Surrogate-model predictions

monoclinic ZrO2, complex of C substituting for O and interstitial N
functional: ML-HSE06
reaction energy gain for C_O(-2) + N_i(-2) → C_O–N_i(-4): -0.76 eV

monoclinic HfO2 (P21/c), complex of the B_Hf substitutional defect and a vacancy on the O sublattice at nearest-neighbour separation
functional: ML-predicted HSE06
fixed-charge binding energy (q = 0): 1.13 eV

SiC (F-43m), Ru migration by the interstitial mechanism, 3C, charge +3
functional: estimated HSE06
migration barrier: 2.99 eV

β-Si3N4 (P63/m), sulfur atom occupying a nitrogen site beside a hafnium atom occupying a silicon site
functional: estimated HSE06
remark: shallow levels aren't counted
ε(+1/0) − E_V: 3.81 eV

zircon, ZrSiO4, Sc occupying one Si site and a single C atom replacing O side by side
functional: ML-predicted HSE06
remark: shallow levels aren't counted
(+5/+3) level measured from the valence band maximum: 2.24 eV

h-BN (P63/mmc), nearest-neighbor pair of Cl at a N site and Be replacing a B atom
functional: surrogate HSE06
pair binding energy at total charge 0: 2.09 eV

bixbyite Y2O3, In occupying one Y site adjacent to one Zr atom in place of a host Y atom
functional: surrogate HSE06
stabilization energy of the pair in In_Y(0) + Zr_Y(+1) → In_Y–Zr_Y(+1): 0.12 eV

quartz-type GeO2, substitutional Ba on the Ge site adjacent to one Sb atom in place of a host Ge atom
functional: estimated HSE06
remark: shallow levels aren't counted
position of the 0/-1 level above the VBM: 2.26 eV

B3 AlAs, single Te atom replacing As immediately neighbouring Cu on the Al sublattice
functional: estimated HSE06
remark: shallow levels aren't counted
ε(+1/0) − E_V: 0.05 eV

Si2N2O (Cmc21), 1NN complex of Mn at an interstitial site with the Zr-on-Si substitution
functional: estimated HSE06
remark: shallow levels aren't counted
(+3/+2) level measured from the valence band maximum: 0.15 eV

InGaZnO4 (P2/m), O on Zn's site next to P on Zn's site, an ordered alloy
functional: ML-predicted HSE06
binding energy (positive if they attract) (Fermi level at the valence band's top): -0.87 eV

bixbyite In2O3, complex of Nb substituting for In and a F_i interstitial
functional: estimated HSE06
charge-neutral pair binding energy: 2.63 eV

HfSiO4 (I41/amd), -2 state of the Te_O-V_O pair, zircon-type
functional: ML-r2SCAN
migration barrier: 4.65 eV

tetragonal SrTiO3, nearest-neighbor pair of Re in place of one Sr atom and substitutional Mg on the Ti sublattice
functional: ML-predicted HSE06
E_B (neutral): 4.65 eV

Si-I, complex of Sb on the Si site and a Cr atom at an interstitial site
functional: ML-HSE06
fixed-charge binding energy (q = +2): -0.36 eV

hexagonal GaN, nearest-neighbor pair of Sr at a Ga site and Cd in place of one Ga atom
functional: ML-estimated HSE06
remark: shallow levels aren't counted
transition level below conduction band (0/-1): 2.58 eV

β-Ga2O3, iron on the gallium site beside iron at a gallium site
functional: ML-estimated HSE06
charge-conserving binding energy for Fe_Ga(-1) + Fe_Ga(0) → Fe_Ga–Fe_Ga(-1): 0.06 eV

wurtzite AlN, Zn_Al-Cr_i complex
functional: ML-predicted HSE06
binding energy (positive if they attract) (Fermi level at the valence band's top): 1.11 eV

Hf0.5Zr0.5O2 in hafnia's polar orthorhombic form, with Hf and Zr in alternate (001) planes, Mn_Zr substitutional defect in the first coordination shell of substitutional P on the O site
functional: surrogate HSE06
energy gain upon Mn_Zr(-1) + P_O(+1) → Mn_Zr–P_O(0): 2.01 eV

LaAlO3, interstitial Mn atoms, q = +3, rhombohedral
functional: estimated r2SCAN
energy barrier for diffusion (excluding formation): 1.51 eV

α-quartz SiO2, Zr at a Si site next to a Be interstitial
functional: estimated HSE06
remark: shallow levels aren't counted
thermodynamic charge transition level (+2/+1) from the valence band: 4.72 eV

SiGe, ordered as zinc blende (the real alloy is random), Br_Si-F_i pair
functional: ML-HSE06
binding energy for E_F pinned at the valence band's top: 0.57 eV

wurtzite ZnO, In_Zn substitutional defect and the Ti_Zn substitutional defect side by side
functional: surrogate HSE06
remark: shallow levels aren't counted
+3/+2 thermodynamic level (from VBM): 1.86 eV

cubic GaAs, nearest-neighbour configuration of Re at a site normally held by Ga and the As monovacancy
functional: ML-HSE06
neutral complex dissociation energy: 1.27 eV

zinc-blende ZnTe, complex of a Zr_Zn substitution and a Zn vacancy
functional: ML-estimated HSE06
binding energy (positive if they attract) (between neutral defects): 3.19 eV

C (Fd-3m), nearest-neighbor pair of a K interstitial and a Be atom occupying a C site
functional: ML-predicted HSE06
remark: shallow levels aren't counted
0/-1 level, VBM-referenced: 1.62 eV

α-SnO (P4/nmm), nearest-neighbor pair of Mg substituting for Sn and Ga substituting for Sn
functional: estimated HSE06
reaction energy gain for Ga_Sn(-1) + Mg_Sn(0) → Ga_Sn–Mg_Sn(-1): 0.19 eV

Y3Al5O12 (Ia-3d), I interstitial in charge state -1, garnet
functional: ML-estimated r2SCAN
activation energy for migration: 1.08 eV

θ-Al2O3, Fe_int [0]
functional: estimated r2SCAN
migration barrier: 0.15 eV

hexagonal La2O3 (P-3m1), Ti_La-Ti_La complex
functional: surrogate HSE06
complex binding energy, Ti_La(-1) + Ti_La(-1) → Ti_La–Ti_La(-2): 0.22 eV

zinc-blende CdTe, substitutional Na on the Cd sublattice paired with Sn on the Cd site
functional: estimated HSE06
binding energy at E_F = mid-gap: 0.62 eV

InP (F-43m), interstitial Ru diffusion, zinc-blende, charge +2
functional: surrogate HSE06
rate-limiting migration barrier: 1.43 eV